* orthorhombic Ag2S6Ta3Te (Amm2): ML-r2SCAN smallest principal Drude plasma energy ħω_p 1.35 eV